At the ML-r2SCAN level, the neutral v_{Tb} defect in Y₃TbPd₂As₄ (R3̄m, No. 166) (at the Tb-rich extreme) shows an E_form of 4.97 eV.